Estimated by a model fitted to DFT

ML-estimated hybrid DFT (HSE06) run on Si₂N₂O [Cmc2₁, orthorhombic], S_O–As_N pair (remark: shallow levels aren't counted) finished: (2−/0) defect level above the top of the valence band = 6 eV
ML-predicted hybrid DFT (HSE06) run on C [Fd-3m], Sb on C's site next to a vacancy of C finished: pair binding energy for (Sb_C–V_C)⁰ formed from Sb_C⁺ + V_C⁻ (positive = bound) = 9.06 eV
estimated hybrid DFT (HSE06) run on ferroelectric orthorhombic HfO₂, Se_O–Se_O pair finished: pair binding energy for E_F at the CBM (positive = bound) = 0.53 eV
ML-hybrid DFT (HSE06) run on HfZrO₄ [Pc, monoclinic], Ti_Hf–Fe_Hf pair, ordered alloy (remark: shallow levels aren't counted) finished: (2−/−) defect level below the bottom of the conduction band = 2.31 eV
ML-hybrid DFT (HSE06) run on hafnon (HfSiO₄), Fe_Si–Be_Hf pair finished: pair binding energy for (Be_Hf–Fe_Si)⁻ formed from Be_Hf⁻ + Fe_Si⁰ (positive = bound) = 1.52 eV
surrogate hybrid DFT (HSE06) run on zircon-type ZrSiO₄, V_O–In_Si pair finished: pair binding energy for (In_Si–V_O)²⁺ formed from In_Si⁰ + V_O²⁺ (positive = bound) = 1.38 eV
ML-estimated hybrid DFT (HSE06) run on α-Al₂O₃ [R3̄c, rhombohedral], Sr_Al–La_Al pair (remark: shallow levels aren't counted) finished: (0/+) defect level above the top of the valence band = 0.92 eV
ML-predicted hybrid DFT (HSE06) run on InGaZnO4 [P2/m], Na on Ga's site next to Sn on Ga's site, an ordered alloy finished: pair binding energy for (Na_Ga–Sn_Ga)⁰ formed from Na_Ga⁻ + Sn_Ga⁺ (positive = bound) = 0.54 eV
estimated hybrid DFT (HSE06) run on bixbyite In₂O₃, Sr_In–C_O pair finished: pair binding energy for (C_O–Sr_In)⁺ formed from C_O²⁺ + Sr_In⁻ (positive = bound) = 1.08 eV
estimated hybrid DFT (HSE06) run on tetragonal rutile SnO₂, Crᵢ–Clᵢ pair finished: pair binding energy for (Clᵢ–Crᵢ)³⁺ formed from Clᵢ⁺ + Crᵢ²⁺ (positive = bound) = -0.24 eV
surrogate hybrid DFT (HSE06) run on 4H-SiC [P6₃mc, hexagonal], Ga_C–Bi_C pair finished: pair binding energy for (Bi_C–Ga_C)²⁺ formed from Bi_C⁺ + Ga_C⁺ (positive = bound) = 0.51 eV
ML-hybrid DFT (HSE06) run on GaN, V_N–S_N pair (remark: shallow levels aren't counted) finished: (0/+) defect level above the top of the valence band = 2.57 eV
estimated hybrid DFT (HSE06) run on monoclinic ZrO₂, diffusion of Zr-site As via Zr vacancies, 3- charge state finished: migration barrier = 3.24 eV
ML-predicted hybrid DFT (HSE06) run on alpha-quartz SiO₂ [P3₂21, trigonal], Naᵢ–Nᵢ pair finished: pair binding energy for (Nᵢ–Naᵢ)²⁻ formed from Nᵢ⁻ + Naᵢ⁻ (positive = bound) = 0.19 eV
surrogate DFT (r2SCAN) run on Si, Cr interstitial migration, 1- charge state finished: migration barrier = 0.75 eV
ML-estimated hybrid DFT (HSE06) run on zinc-blende SiGe [F4̄3m, cubic], Naᵢ–V_Ge pair, ordered alloy (remark: shallow levels aren't counted) finished: (2−/−) defect level above the top of the valence band = 0.76 eV